These notes report only estimates from a machine-learned model of what the named methods would give, not calculations or measurements. Some random noise has been added.

Density functional theory with estimated HSE06 puts the defect-defect binding energy for substitutional Ru on the Si site and the Ni_Si substitutional defect on neighbouring sites in Si (Fd-3m) (remark: all defects neutral) at 0.8 eV.
Q: What is the estimated HSE06 total binding energy for a single B2BeV defect in silicon (remark: all defects neutral)? A: 2.6 eV.
Method: estimated HSE06; property: defect-pair binding energy (all species neutral, positive for attraction); structure: one Ni atom in place of a host Si atom as a nearest neighbour of C at a site normally held by Ge in SiGe, ordered as zinc blende (the real alloy is random); value: 0.8 eV.
System: one N atom in an interstitial position held at a vacant site bordered by four Se in substitutional positions in Ge (Fd-3m) (remark: all defects neutral); functional: estimated HSE06; binding energy of the added interstitial: 1.1 eV.
If estimated HSE06 is used for an extra Na atom between lattice sites adjacent to Sn on the Ge sublattice in SiGe (F-43m), the resulting defect-pair binding energy (all species neutral, positive for attraction) is 0.0 eV.
Entry for substitutional Cl and one Ru atom in place of a host Si atom on neighbouring sites in Si (Fd-3m) (remark: all defects neutral): estimated HSE06 defect-pair binding energy = 2.1 eV.
Checked the estimated HSE06 binding energy (drop in energy from two distant neutral defects to one neutral pair) for germanium containing F substituting for Ge and Cl substituting for Ge as nearest neighbours and got 2.1 eV.
What does estimated HSE06 give for the pair binding energy of the nearest-neighbour configuration of substitutional vanadium on the Ge site and As occupying one Ge site in SiGe, ordered as zinc blende (the real alloy is random) (remark: all defects neutral)? about 0.67 eV.
For reference, the estimated HSE06 pair binding strength (energy by which the neutral pair lies below its separate neutral constituents) for N substituting for Ge directly beside one Na atom in place of a host Si atom in SiGe is 3.2 eV.
The neutral binding energy (referenced to the two isolated neutral defects, positive if pairing is favoured) obtained with estimated HSE06 for Sn at a site normally held by Ge in the first coordination shell of the Sr-on-Si substitution in SiGe, ordered as zinc blende (the real alloy is random) is 0.5 eV.
Note on a complex of Zn on the Ge sublattice and the Y-on-Ge substitution at nearest-neighbour separation in SiGe, ordered as zinc blende (the real alloy is random): defect-pair binding energy (all species neutral, positive for attraction) with estimated HSE06 is 0.7 eV.
Note that the estimated HSE06 complex binding energy (sum of the two neutral formation energies minus that of the neutral pair) for a substitutional Ti atom immediately neighbouring interstitial Ru in silicon is 1.58 eV.
The pair binding strength (energy by which the neutral pair lies below its separate neutral constituents) for the nearest-neighbour pair of As at a site normally held by Ge and Sr substituting for Ge in SiGe, according to estimated HSE06, is 1.18 eV.
The neutral-state binding energy obtained with estimated HSE06 for Si (Fd-3m) with a single Mn interstitial sitting right next to the Mn_i defect is 1.39 eV.
Using estimated HSE06, we find that the binding energy of the added interstitial for one vanadium atom in an interstitial position added to a vacancy with two Mg on neighbouring lattice sites in germanium (remark: all defects neutral) is 2.48 eV.
